Within ML-DFT (r2SCAN), the NpCu4In8(110) surface (I4/mmm) is found to have a work function of 4.20 eV. Ba3P4(110) [Fdd2] covered by niobium phosphide (103) [I41md], lattice match 3 was studied in ML-r²SCAN+rVV10 with HSE06 band edges (remark: this method failed a lab check), where its electron barrier equals 0.48 eV. CuCo2AlS4 (I-42m) was studied in ML-r²SCAN, without spin-orbit coupling, over all directions, where its electron effective mass equals 2.05 electron masses. Within ML-r²SCAN+rVV10 with HSE06 band edges, cobalt(II,III) oxide (100) [Fd-3m] covered by magnesium(10-10) [P63/mmc] (remark: this method failed a lab check) is found to have an electron barrier of 1.20 eV. Ti2W8Fe5 (P42/mnm) was studied in ML-DFT (r2SCAN), where its bulk modulus equals 234 GPa. Within ML-DFT (r2SCAN), manganese monosilicide on an a-HfO2 substrate (remark: a learned potential made the glass; this method failed a lab check) is found to have an effective work function of 4.09 eV. Within ML-r²SCAN+rVV10 with HSE06 band edges, a film of nickel monoaluminide (110) on bixbyite-structured indium oxide (110) is found to have an electron barrier of -0.34 eV. Within ML-DFT (r2SCAN), MgAgInSn (Cm) is found to have a plasma frequency of 5.38 eV. Y5N2 (C2/c) was studied in ML-DFT-PBEsol, where its formation energy equals -0.99 eV per atom. Within ML-r²SCAN+U, GdZn7Ni12O31F (Cm) is found to have an electron effective mass of 1.95 electron masses. Within ML-DFT (r2SCAN), AgNiAlBr6 (R3) is found to have an electronic permittivity of 4.05. PbTiO3/BaTiO3 on KTa0.25Nb0.75O3(001) was studied in an ML model of a dielectric-dependent hybrid+SOC (remark: this method failed a lab check), where its electron barrier from the first layer into the second equals -0.05 eV. Within ML-r²SCAN+rVV10, a film of potassium(110) on polar orthorhombic hafnia-structured hafnium oxide (100) (remark: this method failed a lab check) is found to have a work of separation of 0.59 J/m². the Ca2Ni3As2(001) surface (Pmma) was studied in an ML model of the study of adsorption in HSE06 (starting from r²SCAN's structures), where its adsorption energy of CO by HSE06 equals -1.10 eV. amorphous W-La-O-N (cation ratio W:La = 63:37, N/(N+O) = 0.15) was studied in ML-DFT (r2SCAN) (remark: a learned potential made the glass), where its static dielectric constant equals 15.8. amorphous SiZnZrCaOx (Si:Zn:Zr:Ca = 73:12:10:5) was studied in ML-r²SCAN with HSE06's shift (remark: a learned potential made the glass; this method failed a lab check), where its predicted Tauc gap equals 5.94 eV.